NPt₂Zn (Cmmm) by ML-DFT (r2SCAN) → interband ε2 (1 eV) 18.6
Rb2Sc2NpRu6 (C2/m) by ML-r2SCAN+rVV10 → magnetisation 0.047 T
Ni₃ZnAl₁₂ (P31m) by ML-DFT (r2SCAN) → absorption of a small sphere in water (700 to 1350 nm) 2.88 μm²/μm³
Ti₂Li₃Sn₂ (R3m) by ML-DFT (r2SCAN) → mean sound speed 3.12 km/s
GaAsSe₃O (P1) by ML-r2SCAN+rVV10 shifted to the HSE06 gap → refractive index at 589 nm 2.82
Co₄ScSe₈ (F4̄3m) by ML-DFT (r2SCAN) → interband ε2 (1 eV) 8.9
TiNbMg (P4/nmm) by ML-DFT (r2SCAN) → interband ε2 (0.5 eV) 80
Pt₂ZrSi (P2₁) by ML-r2SCAN+rVV10 → density 12.9 g/cm³